Q: What does ML-r2SCAN+rVV10 give for Bi3Au3Ba (P6_3/m, no. 176)?
A: The Ranganathan–Ostoja-Starzewski anisotropy index is 0.45.

Task: estimate the ML-r2SCAN result for Sc3Y (Pm-3m, no. 221).
Answer: Ranganathan–Ostoja-Starzewski anisotropy index 1.36

Task: estimate the ML-r2SCAN result for ordered Ga0.1875Al0.8125 (Amm2, no. 38).
Answer: Ranganathan–Ostoja-Starzewski anisotropy index 0.126

Q: What does ML-r2SCAN+rVV10 give for GdGa (Fm-3m)?
A: The Ranganathan–Ostoja-Starzewski anisotropy index is 3.5.